Surrogate-model predictions

{"formula": "monoclinic hafnium(IV) oxide", "case": "Na_Hf-V_Hf", "xc": "surrogate HSE06", "remark": "shallow levels aren't counted", "(0/-) CTL above the VBM [eV]": 0.98}